ML estimates for possibly hypothetical materials.

The (101) surface of BaSbO(BO3) (Pnma) (from the bulk band edges) was studied in ML-HSE06, where its EA equals 1.43 eV.
The (10-10) surface plane of Al2ZnCu3NiO8 (P63/mmc) (from the bulk band edges) was studied in ML-r2SCAN+U, where its EA equals 4.59 eV.
The (001) surface of TlCrF4 (I4/mcm) (from the bulk band edges) was studied in ML-r2SCAN+U, where its EA equals 2.65 eV.
Within ML-r2SCAN, the (110) surface plane of SrO (Fm-3m) (from the bulk band edges) is found to have an EA of 0.14 eV.
Within ML-r2SCAN, the (010) surface of Gd2SeO6 (P212121) (from the bulk band edges) is found to have an EA of 3.33 eV.
Within ML-r2SCAN, the (100) surface plane of Ca2GaPuS6 (P21/c) (from the bulk band edges) is found to have an EA of 5.23 eV.
Within ML-r2SCAN+U, the (100) surface plane of Fe2HfO5 (Cmcm) (from the bulk band edges) is found to have an EA of 3.32 eV.
The (01-12) surface plane of MgCN2 (R-3m) (from the bulk band edges) was studied in ML-r2SCAN, where its EA equals 1.34 eV.
Within ML-r2SCAN+rVV10, the (010) surface plane of MgBeSe2 (Pmc21) (from the bulk band edges) is found to have an EA of 2.98 eV.
The (101) surface of Ca2TiO4 (I4/mmm) (from the bulk band edges) was studied in ML-r2SCAN, where its EA equals 2.84 eV.
Within ML-HSE06, the (331) surface plane of Al2GeO5 (F-43m) (from the bulk band edges) is found to have an EA of 3.42 eV.
The (010) surface plane of Y4Al4O11 (Pm) (from the bulk band edges) was studied in ML-HSE06, where its EA equals 1.01 eV.
Within ML-HSE06, the (110) surface plane of AlP (F-43m) (from the bulk band edges) is found to have an EA of 3.89 eV.
The (1110) surface plane of MgCa2Cd2Se5 (I-4m2) (from the bulk band edges) was studied in ML-r2SCAN+rVV10, where its EA equals 3.69 eV.
The (001) surface plane of Ca3ScN3 (Cmcm) (from the bulk band edges) was studied in ML-r2SCAN, where its EA equals 1.57 eV.
The (10-14) surface plane of Sc2Te2Se (R-3m) (from the bulk band edges) was studied in ML-r2SCAN+rVV10, where its EA equals 4.52 eV.
Within ML-HSE06, the (12-3) surface plane of MgCd2In3Br9 (P1) (from the bulk band edges) is found to have an EA of 3.26 eV.
The (102) surface of WO(CrO4)2 (P21/c) (from the bulk band edges) was studied in ML-HSE06, where its EA equals 6.09 eV.
The (112) surface of Sc2SeO6 (P42/mnm) (from the bulk band edges) was studied in ML-HSE06, where its EA equals 5.04 eV.
Within ML-r2SCAN+rVV10, the (001) surface plane of Al2SbP (I-42d) (from the bulk band edges) is found to have an EA of 4.13 eV.
Within ML-HSE06, the (011) surface plane of K2W2O7 (P-1) (from the bulk band edges) is found to have an EA of 2.28 eV.
Within ML-r2SCAN, the (10-1) surface plane of CuInSe4 (P21/m) (from the bulk band edges) is found to have an EA of 4.79 eV.
Within ML-r2SCAN, the (101) surface plane of AgCsHgSiS4 (I-4) (from the bulk band edges) is found to have an EA of 3.47 eV.
The (110) surface plane of Na2ZnCl4 (Pna21) (from the bulk band edges) was studied in ML-r2SCAN+rVV10, where its EA equals 2.52 eV.